Learned estimates of DFT results for materials that may not exist (not calculations)

an ML model of a dielectric-dependent hybrid + SOC run on Sr0.5Pb0.5ZrO3/KTaO3 interface on a (001) SrTiO3 substrate (remark: this method failed a lab check) finished: valence band lineup (Sr0.5Pb0.5ZrO3 measured from KTaO3) = 1.27 eV
ML-G0W0 with spin-orbit coupling run on TlAg(SO4)2 in C2/m finished: predicted band-gap energy = 3.22 eV
ML-r2SCAN+rVV10 run on CuPd(110) on wurtzite-type AlN(11−20) (remark: this method failed a lab check) finished: work of separation W_sep = 2.12 J m⁻²
ML-DFT-r2SCAN run on Ca2ZrO4 in P21/c finished: m_e* = 1.20 mₑ
ML-DFT-r2SCAN run on Cs2Zn3GeP4 in C222 finished: effective hole mass = 0.65 mₑ
ML-r2SCAN+rVV10 with HSE06 band edges run on Im-3m Mo(110)/P212121 ZnO2H2(001) Schottky contact (remark: this method failed a lab check) finished: Schottky barrier to the conduction band = 1.18 eV
ML-r2SCAN+rVV10 run on AlSiSe3 bilayer (remark: this method failed a lab check) finished: ideal work of separation = 0.246 J m⁻²
ML-r2SCAN+rVV10 run on AuIn2(111)/1L-GaS contact finished: energy per unit area to separate the interface into unrelaxed slabs = 0.28 J m⁻²
ML-DFT-r2SCAN run on Sn in I41/amd, isolated P impurity finished: impurity solution energy relative to its pure element = 0.60 eV
ML-r2SCAN+rVV10 run on RuSeS in Pmn21, (011) surface finished: ionisation energy = 5.01 eV
ML-HSE06 + SOC run on InAlAs (75% In)/SiGe (25% Ge) interface on a (001) Si0.25Ge0.75 substrate (remark: this method failed a lab check) finished: conduction band lineup (Si0.75Ge0.25 measured from In0.75Al0.25As) = -0.17 eV
ML-DFT-r2SCAN run on NiCo8Se8 in Fm-3m finished: Drude plasma frequency = 1.94 eV
ML-r2SCAN+rVV10 run on amorphous Hf68Al12Y11Fe9 oxide (remark: a learned potential made the glass) finished: Young modulus = 141 GPa
ML-r2SCAN+rVV10 with HSE06 band edges run on I-42d AgAlS2(110) on Fd-3m Si(110), fit 2 finished: valence band lineup (AgAlS2 measured from Si) = -1.60 eV
ML-DFT-r2SCAN run on SrTiO3 in Pnma, temperature: 300 K finished: isotopically pure lattice thermal conductivity = 3.3 W/mK
ML-r2SCAN with HSE06 band edges run on YH2/GaN(10-10) metal-semiconductor junction (remark: this method failed a lab check) finished: Schottky barrier to the conduction band = 0.78 eV
ML-r2SCAN+U run on Ag12Mo4O17 in P2/m finished: enthalpy of formation = -1.06 eV atom⁻¹
ML-DFT-r2SCAN run on Ho2Ag2Ge in P4/mbm finished: Drude plasma frequency = 3.65 eV
ML-r2SCAN+rVV10 run on Sr4N3 in R-3m, (01-111) facet finished: workfunction = 2.61 eV
ML-r2SCAN, quasi-harmonic to first order run on Mg4NiSi in Cmce finished: r2SCAN-calculated average linear thermal expansivity at T = 300 K = 16.7 ppm/°C
ML-DFT-r2SCAN run on La4Ir2Sn in Cmcm finished: Drude plasma frequency = 2.15 eV
ML-DFT-r2SCAN run on Nb/AlSb(001) metal-semiconductor junction finished: specific interfacial energy = 0.58 J m⁻²
ML-r2SCAN+U run on NiSn(SO4)2 in C2/m finished: K_0 = 62 GPa
ML-DFT-r2SCAN run on Sc3Al in P63/mmc, single Al ↔ Sc site swap, charge: 0 finished: total energy change on exchanging the positions of two nearby atoms = 1.41 eV